Machine-learning estimates, not calculations

Crystal & Theory & Remark & Result \\
\hline
Pmn21 WTe2(001) on Fm-3m TaN(100) & estimated r²SCAN+rVV10 & - & work of separation (WoS) 1.1 J/m2 \\
Fm-3m Pd(111) on Pna21 BiInO3(010) & estimated r²SCAN+rVV10 & this method failed a lab check: work of separation & work of separation (WoS) 1.69 J/m2 \\
trigonal Ti₃O(0001) on top of tetragonal VNi₃(112) & estimated r²SCAN+rVV10 & - & work of separation (WoS) 5.32 J/m2 \\
P42/mnm MnO2(110) on C2/m Ga2O3(100) & estimated r²SCAN+rVV10 & - & work of separation (WoS) 0.89 J/m2 \\
hexagonal TiB₂(101̄2) on top of α-Mg₃Sb₂(101̄1) & estimated r²SCAN+rVV10 & this method failed a lab check: work of separation & work of separation (WoS) 1.85 J/m2 \\
rhombohedral Pt₂Te₃(0001) on top of hexagonal MoSe₂(0001) & estimated r²SCAN+rVV10 & this method failed a lab check: work of separation & work of separation (WoS) 0.3 J/m2 \\
cubic Sc₃InN(110) on top of tetragonal Mo₅Si₃(100) & estimated r²SCAN+rVV10 & - & work of separation (WoS) 3.02 J/m2 \\
hexagonal AuSn(101̄1) on top of bcc Na(100) & estimated r²SCAN+rVV10 & - & work of separation (WoS) 1.53 J/m2 \\
cubic AuZn(111) on top of C15 LuIr₂(111) & estimated r²SCAN+rVV10 & - & work of separation (WoS) 3.22 J/m2 \\
Na(110)/MoB(112) interface & estimated r²SCAN+rVV10 & this method has passed no lab check, and failed one on pairs that react & interfacial cleavage energy 1.47 J/m2 \\
Ru(0001)/OsB₂(210) interface & estimated r²SCAN+rVV10 & this method has passed no lab check, and failed one on pairs that react & interfacial cleavage energy 4.26 J/m2 \\
P63/mmc Pt2B(0001) on P4/mbm V3B2(100) & estimated r²SCAN+rVV10 & - & work of separation (WoS) 4.53 J/m2 \\